Approximate values from a learned model (not first-principles results):

Calculations on the (1 1 -1) face of monoclinic CsTlIn2Te3 (cesium thallium indium telluride) (space group C2/m, No. 12) with ML-r2SCAN+rVV10 yield a surface energy γ of 0.31 J/m².

Calculations on orthorhombic TlCdPd2F7 (thallium cadmium palladium fluoride) (space group Pmm2, No. 25) with ML-r²SCAN (remark: without LO-TO splitting) yield a highest phonon wavenumber at q = 0 (without LO–TO splitting) of 516 1/cm.

Calculations on the (0001) face of trigonal ZnAl2Ge2 (zinc aluminum germanide) (space group P-3m1, No. 164) with ML-r²SCAN yield a meta-GGA (r2SCAN) adsorption energy for *O of -0.57 eV.

Calculations on CoGa on F-terminated diamond(110) with ML-r2SCAN with HSE06 band edges (remark: this method failed a lab check) yield an Ec − EF at the interface of 0.91 eV.

Calculations on rhombohedral Sc7B6C6N (space group R-3m, No. 166) with ML-r2SCAN, quasi-harmonic to first order yield an αV/3 at room temperature (r2SCAN) of 6.2 ppm/°C.

Calculations on amorphous Ag3Te86Se11 with ML-r2SCAN with HSE06's shift (remark: a learned potential made the glass; this method failed a lab check) yield an estimated Tauc gap of 0.42 eV.

With ML-HSE06 + SOC, we obtain for the In0.8125Ga0.1875P/Al0.3125Ga0.6875As0.1875P0.8125 heterojunction, coherently strained to (001)-oriented AlP0.9375Sb0.0625 (remark: this method failed a lab check) a hole barrier from In0.8125Ga0.1875P into Al0.3125Ga0.6875As0.1875P0.8125 of 0.30 eV.

With ML-r²SCAN, we obtain for cubic Co3PS4 (space group P-43m, No. 215) an intrinsic resistivity at 300 K of 49 uOhm cm.

With ML-r2SCAN+rVV10, we obtain for a film of orthorhombic AlGaN2(100) [wurtzite (11-20)] on cubic CdS(111)B, coincidence cell 3 (remark: this method failed a lab check) a work per unit area to separate the interface into two free surfaces of 1.41 J/m².

With ML-r2SCAN+rVV10 with HSE06 band edges, we obtain for monolayer MoTe2 on In(001) (remark: this method failed a lab check) an Ec − EF at the interface of 0.46 eV.

Calculations on tetragonal intermetallic Pd2AlSn (space group P4/mmm, No. 123) with ML-r²SCAN yield a K0 of 133 GPa.

Calculations on amorphous Te75Al20Ti5 oxide with ML-r2SCAN+rVV10 (remark: a learned potential made the glass) yield a per-atom formation energy of -1.55 eV atom⁻¹.

Calculations on a neutral S vacancy (VS) in rhombohedral AgSbS2 (space group R3m, No. 160) (S-rich) with ML-r²SCAN yield a formation energy of 1.28 eV.

With ML-r²SCAN, we obtain for largely disordered SnNb on amorphous Al2O3 (remark: a learned potential made the glass; this method failed a lab check) a Φm,eff of 4.38 eV.

Calculations on monoclinic Hf2Be2Bi2O9 (hafnium beryllium bismuth oxide) (space group P21, No. 4) with ML-r2SCAN, without spin-orbit coupling, over all directions yield an effective mass of electrons of 0.90 mₑ.

Calculations on the (123) surface of ZrTa2C2 (space group Immm) with ML-r2SCAN+rVV10 yield a surface energy γ of 2.57 J/m².